Calculated results with some random noise added

{"compound": "HfO2 (hafnia)", "space_group": "P2_1/c, #14", "system": "interstitial palladium (Pd_i) diffusion, monoclinic, q=+2", "method": "approximate DFT-r2SCAN", "migration barrier in the (1 0 0) plane [eV]": 3.45}
{"compound": "BAs (boron arsenide)", "space_group": "F-43m, #216", "system": "interstitial palladium (Pd_i) diffusion, zinc-blende, q=0", "method": "approximate DFT-HSE06", "3D migration energy barrier Em [eV]": 1.01}
{"compound": "SiGe", "space_group": "F-43m, #216", "system": "interstitial indium (In_i) diffusion, ordered zinc-blende, q=+1", "method": "approximate DFT-r2SCAN", "remark": "In r2SCAN the search met a form with two or more host atoms on other elements' sites, 1.3 eV under the path's top", "3D migration energy barrier Em [eV]": 1.42}
{"compound": "Al2O3 (aluminum oxide)", "space_group": "R-3c, #167", "system": "vacancy-assisted diffusion of substitutional yttrium on aluminum sites, corundum, q=-3", "method": "approximate DFT-r2SCAN", "3D migration energy barrier Em [eV]": 2.33}
{"compound": "La2O3 (lanthana)", "space_group": "P-3m1, #164", "system": "interstitial bromine (Br_i) diffusion, hexagonal, q=-1", "method": "approximate DFT-r2SCAN", "migration barrier in the (0 0 1) plane [eV]": 0.72}
{"compound": "GaSb (gallium antimonide)", "space_group": "F-43m, #216", "system": "interstitial vanadium diffusion, zinc-blende, q=+2, unpaired electrons: 3", "method": "approximate DFT-r2SCAN", "3D migration energy barrier Em [eV]": 0.89}
{"compound": "ZrN (zirconium nitride)", "space_group": "Fm-3m, #225", "system": "interstitial helium (He_i) diffusion, rock-salt", "method": "approximate DFT-r2SCAN", "3D migration energy barrier Em [eV]": 0.93}
{"compound": "In2O3 (indium(III) oxide)", "space_group": "Ia-3, #206", "system": "interstitial hafnium (Hf_i) diffusion, bixbyite, q=+4", "method": "approximate DFT-HSE06", "remark": "In r2SCAN a form with the displaced host atom further from the guest, or the host further rearranged, lies up to 0.9 eV below the lowest compact form", "3D migration energy barrier Em [eV]": 1.31}